ML estimates for materials that may not exist.

ZnGd₂TeO₆ in C2/c by ML-r2SCAN (remark: without LO-TO splitting) -> maximum zone-center phonon frequency (no LO-TO splitting) 671 cm-1
Ta4Si3 in P6/mmm by ML-PBEsol -> bulk modulus B 217 GPa
rhombohedral LaSb₅O₁₂(101̄4)/monoclinic ZrS₃(001) interface by ML-r2SCAN+rVV10 (remark: this method failed a lab check) -> interfacial work of separation 0.27 J/m²
β-Al0.5Ga1.5O3/β-Al0.75In0.25GaO3 on β-Sc2O3(010) by an ML model of a dielectric-dependent hybrid + SOC (remark: this method failed a lab check) -> ΔEv (first layer relative to the second layer) 0.05 eV
Ge/AlAs0.6875Sb0.3125 on Ge(110) by ML-HSE06 + SOC (remark: this method failed a lab check) -> ΔEc (second layer relative to the first layer) -0.21 eV
NaAgCu₂Al(PO₄)₃ in Iba2 by ML-r2SCAN -> electronic contribution to the dielectric constant 3.27
YCo₃/β-Ga₂O₃(010) stack by ML-r2SCAN with HSE06 band edges (remark: this method failed a lab check) -> Schottky barrier to the conduction band 0.17 eV
K₂NaLuP₂ (100) surface in Ibam, from the bulk band edges by ML-r2SCAN+rVV10 -> ionization potential 2.63 eV
Pb₂Bi₂S₅ bilayer by ML-r2SCAN+rVV10 (remark: this method failed a lab check) -> work of adhesion 0.286 J/m²
SrCa₃Y₂Sc₃Se₉ in R3̄m by ML-r2SCAN+rVV10 -> shear modulus 42.5 GPa
CaSi₅O₇ in P2₁/m by ML-r2SCAN+U -> effective mass of a hole (m*h) 1.40 m₀
La₅GaTi₄O₁₇ in Pnnm, gadolinium-on-lanthanum substitution by an ML model of the study of a defect (r2SCAN, against HSE06's band edges) (remark: further charges may be stable) -> defect formation energy at mid-gap under the most favorable growth conditions 0.00 eV